Estimated by a model fitted to DFT

cubic MgAu(100) deposited on cubic TaC(100) by ML-predicted r2SCAN+rVV10 -> work per unit area to separate the interface into two free surfaces 2.66 J/m^2
monoclinic ZrS$_{3}$(001) deposited on rhombohedral NaNO$_{3}$(10$\bar{1}$1) by ML-predicted r2SCAN+rVV10 -> work per unit area to separate the interface into two free surfaces 0.18 J/m^2
cubic Laves phase ScNi$_{2}$(111) deposited on tetragonal LaOCl(001) by ML-predicted r2SCAN+rVV10 (remark: this method failed a lab check: work of separation) -> work per unit area to separate the interface into two free surfaces 0.57 J/m^2
Cmmm Nb5B6(010) on P4/mbm Nb3B2(110) by ML-predicted r2SCAN+rVV10 -> work per unit area to separate the interface into two free surfaces 4.7 J/m^2
C49 ZrSi$_{2}$(010) deposited on tetragonal NbP(001) by ML-predicted r2SCAN+rVV10 -> work per unit area to separate the interface into two free surfaces 4.53 J/m^2
I-42m Cu2ZnSiTe4(001) on Fd-3m Ge(110) by ML-predicted r2SCAN+rVV10 -> work per unit area to separate the interface into two free surfaces 0.84 J/m^2
Pd(111) on TaC(001) (rock salt structure) by ML-predicted r2SCAN+rVV10 (remark: this method has passed no lab check, and failed one on pairs that react) -> reversible work per unit area to separate the interface into two free surfaces 3.34 J/m^2
C15 MgCu$_{2}$(110) deposited on cubic YPt$_{3}$(110) by ML-predicted r2SCAN+rVV10 -> work per unit area to separate the interface into two free surfaces 4.28 J/m^2